Source of all values: a machine-learned model estimating the named method's output, not calculations or measurements. Some random noise has been added.

For the Co interstitial neighboring a substitutional Ti impurity in cubic diamond (C), the surrogate DFT-HSE06 pair binding energy for neutral pair from neutral constituents (energy released on pairing) is about 3.36 eV.
Surrogate DFT-HSE06 puts the interstitial binding energy (relative to the existing neutral cluster and a distant neutral interstitial, positive if bound) for diamond cubic Si containing a single Li interstitial attached to a vacancy whose nearest neighbours include two Al at 1.0 eV.
The surrogate DFT-r2SCAN prediction for the work of separation (relaxed, with the impurity staying on whichever surface gives the lower energy) of the CuZn(110)/wurtzite-type GaN(10-10) boundary decorated with 6.1e14 B atoms per square centimetre (remark: not checked against measurements) is 2.22 J m-2.
Evaluating the binding energy Eb for neutral defects (positive means attraction) for the nickel–hafnium complex (Niᵢ–Hfᵢ) in anatase TiO₂ (I4₁/amd) with surrogate DFT-HSE06 gives -0.3 eV.
For reference, the surrogate r2SCAN+rVV10 impurity-modified work of separation for Rh(001) in contact with delafossite-type PdCoO2(01-12) across an interface containing O at a dose of 1.4e15 cm^-2 (remark: this method has passed no lab check, and failed one on pairs that react) is 1.81 J m-2.
Next is Ru on Ge's site next to Y on Ge's site in zinc-blende SiGe (F-43m, an ordered alloy), where surrogate DFT-HSE06 puts the E_b (neutral pair from neutral constituents, energy released on pairing) at 1.4 eV.
